ML estimates for known or invented materials:

monoclinic La<sub>6</sub>Rh<sub>3</sub>Pd (P2<sub>1</sub>/m) | ML-HSE06 | estimated E<sub>g</sub> 0.00 eV